Approximate values from a learned model for known or invented materials (not first-principles results):

ML-r2SCAN+rVV10 predicts that Ca₆CuSb₂ (P6̄2m) has a unscreened plasma energy of free electrons of 1.63 eV.
ML-r2SCAN meta-GGA predicts that Li₂Ca₂Ta₃O₁₀ (I4/mmm) has a unscreened plasma energy of free electrons of 2.46 eV.
ML-r2SCAN meta-GGA predicts that Ta₃In₂GePd₁₂ (C2/m) has a unscreened plasma energy of free electrons of 2.90 eV.
ML-r2SCAN meta-GGA gives TiRhBi3 (Cmmm) a unscreened plasma energy of free electrons of 3.04 eV.
ML-r2SCAN meta-GGA gives Y₂Co₂Pt (P4/mbm) a unscreened plasma energy of free electrons of 2.25 eV.
ML-r2SCAN meta-GGA predicts that La₃YAg₄Pt₄Se₁₂ (Cmcm) has a unscreened plasma energy of free electrons of 1.66 eV.
ML-r2SCAN meta-GGA predicts that MnSn (P2₁3) has a unscreened plasma energy of free electrons of 2.40 eV.
ML-r2SCAN meta-GGA gives NdRu₂Sn₂ (P4/nmm) a unscreened plasma energy of free electrons of 3.54 eV.
ML-r2SCAN+rVV10 predicts that Y4BiSi2S (P2/m) has a unscreened plasma energy of free electrons of 3.17 eV.
ML-r2SCAN meta-GGA gives Zr₂SeRh₅ (Pbam) a unscreened plasma energy of free electrons of 2.73 eV.
ML-r2SCAN meta-GGA gives SrCa3Cu2 (Pmc21) a unscreened plasma energy of free electrons of 2.84 eV.
ML-r2SCAN meta-GGA gives Pd3Sb4 (Cmc21) a unscreened plasma energy of free electrons of 3.63 eV.